Machine-learning estimates, not calculations

Within ML-estimated HSE06, S on the N sublattice next to Y occupying one Ga site in wurtzite GaN is found to have a binding energy (positive if they attract) (S_N(+1) + Y_Ga(0) → S_N–Y_Ga(+1)) of -0.15 eV.

Within estimated r2SCAN, the +2 state of W on interstitial sites in ZrO2 (tetragonal) is found to have a migration barrier of 2.51 eV.

Mn on Ti's site next to a vacancy of Ti in anatase TiO2 was studied in ML-HSE06 (remark: shallow levels aren't counted), where its depth of the +1/0 level below the CBM equals 2.24 eV.

Ca on Al's site next to interstitial Fe in α-Al2O3 was studied in ML-estimated HSE06, where its reaction energy gain for Ca_Al(-1) + Fe_i(+1) → Ca_Al–Fe_i(0) equals 0.68 eV.

Within ML-HSE06, Te in place of one O atom beside substitutional Sn on the In sublattice in bixbyite In2O3 (remark: shallow levels aren't counted) is found to have a transition level for +7/+5 relative to the VBM of 0.38 eV.

Within estimated HSE06, Ga on N's site next to Y on B's site in bulk hexagonal BN is found to have an energy released by the reaction Ga_N(+2) + Y_B(+1) → Ga_N–Y_B(+3) of 2.48 eV.

Within estimated HSE06, B replacing a Ge atom next to S replacing a Si atom in SiGe, ordered as zinc blende (the real alloy is random) is found to have a pair binding energy at total charge +1 of 0.62 eV.

Within surrogate HSE06, a complex of a Be atom occupying a Si site and substitutional Sn on the Si sublattice in diamond cubic Si is found to have a binding energy with the Fermi level at the valence band's top of 0.57 eV.

Within estimated DFT (r2SCAN), interstitial vanadium diffusion in monoclinic hafnium(IV) oxide (net charge +5) is found to have a migration barrier of 2.22 eV.

The V_O-Li_i pair in α-quartz SiO2 was studied in ML-predicted HSE06 (remark: shallow levels aren't counted), where its CBM-referenced depth of ε(+1/0) equals 1.87 eV.

One Mn atom in place of a host Al atom as a nearest neighbour of substitutional Ag on the Al site in 2H-AlN was studied in ML-predicted HSE06 (remark: shallow levels aren't counted), where its position of the 0/-1 level above the VBM equals 1.72 eV.

Within estimated HSE06, Al on In's site next to O on Zn's site in InGaZnO4 in P2/m (an ordered alloy) (remark: shallow levels aren't counted) is found to have a transition level above valence band (0/-2) of 2.83 eV.

Cu substituting for Hf paired with one Si atom in place of a host Hf atom at nearest-neighbour distance in Hf0.5Zr0.5O2 in hafnia's polar orthorhombic form, with Hf and Zr in alternate (001) planes was studied in ML-estimated HSE06, where its energy gain upon Cu_Hf(-2) + Si_Hf(0) → Cu_Hf–Si_Hf(-2) equals 0.78 eV.

La on Ga's site next to P on Ga's site in β-Ga2O3 was studied in ML-predicted HSE06, where its binding energy for La_Ga(0) + P_Ga(0) → La_Ga–P_Ga(0) equals 0.46 eV.

An yttrium atom occupying a gallium site beside a tin atom occupying a gallium site in CuAu-I ordered InGaAs2 (an ordered alloy) was studied in ML-HSE06, where its binding energy for E_F pinned at the valence band's top equals -0.03 eV.

Within estimated HSE06, a copper interstitial beside interstitial beryllium in zircon-type HfSiO4 is found to have a binding energy (positive if they attract) (Be_i(+2) + Cu_i(+1) → Be_i–Cu_i(+3)) of -0.48 eV.

The +1 state of I on P moving with a neighbouring V_P in InP (zinc-blende) was studied in surrogate HSE06, where its migration barrier equals 2.48 eV.

Within ML-r2SCAN, Co_i carrying total charge +2 in SiC (4H) is found to have a migration barrier of 2.46 eV.

Within ML-predicted HSE06, substitutional Be on the Zr site adjacent to substitutional B on the Zr site in ZrSiO4 in I41/amd (remark: shallow levels aren't counted) is found to have a +2/+1 thermodynamic level (from VBM) of 0.27 eV.

Within ML-estimated HSE06, a complex of a vacancy on the O site and interstitial Cu in rutile GeO2 is found to have a binding energy when E_F lies at the valence band's top of -1.2 eV.

Within estimated HSE06, the Ge-on-Ga substitution with the Ga monovacancy as its nearest neighbour in zinc-blende GaP is found to have a binding energy of the complex formed via Ge_Ga(+1) + v_Ga(0) → Ge_Ga–v_Ga(+1) of 0.1 eV.

The Mn_N–V_N complex in TiN in Fm-3m (rock-salt) was studied in ML-r2SCAN, where its energy barrier for diffusion (excluding formation) equals 3.53 eV.

Within ML-predicted HSE06, the 1NN complex of one C atom in place of a host B atom with the Al-on-B substitution in zinc-blende BAs (remark: shallow levels aren't counted) is found to have a ε(0/-1) − E_V of 1.6 eV.

The N interstitial immediately neighbouring the Co_i defect in 2H-WSe2 was studied in surrogate HSE06, where its complex binding energy, Co_i(+1) + N_i(-1) → Co_i–N_i(0) equals 1.04 eV.

Within surrogate HSE06, a F_i interstitial next to an extra, interstitial Fe atom in germanium is found to have a pair binding energy for a Fermi level at the valence band's top of 0.35 eV.

Interstitial H next to interstitial Mn in cubic diamond (C) was studied in surrogate HSE06, where its pair binding energy (H_i(0) + Mn_i(+2) → H_i–Mn_i(+2)) equals 1.82 eV.

Br(O) diffusing via V(O) in charge state +1 in BeO in P63mc (wurtzite) was studied in ML-predicted r2SCAN, where its migration barrier equals 4.94 eV.

Within ML-predicted HSE06, a complex of an interstitial Li atom and the Be_Al substitutional defect at nearest-neighbour separation in zinc-blende AlAs is found to have a binding energy (positive if they attract) (between neutral defects) of 2.62 eV.

Substitutional P on the Mg sublattice diffusing with a Mg vacancy in charge state -1 in rock-salt MgO was studied in ML-r2SCAN, where its migration barrier equals 2.71 eV.

The Mg_Sn-F_i complex in rutile SnO2 was studied in estimated HSE06, where its binding energy in the neutral charge state equals 1.19 eV.

Al on Ga's site next to interstitial vanadium (V, which isn't a vacancy) in zinc-blende GaAs in F-43m was studied in ML-estimated HSE06, where its binding energy for Al_Ga^{0} + vanadium_i^{0} ⇌ (Al_Ga–vanadium_i)^{0} (positive if bound) equals 0.11 eV.

Within ML-predicted HSE06, the Li-on-Sr substitution immediately neighbouring Sn occupying one Sr site in tetragonal SrTiO3 in I4/mcm is found to have a binding energy (positive if they attract) (Li_Sr(-1) + Sn_Sr(+2) → Li_Sr–Sn_Sr(+1)) of 0.17 eV.